pretty sure the ML-estimated energy of formation of Ir3S22H8 is -0.31 eV/atom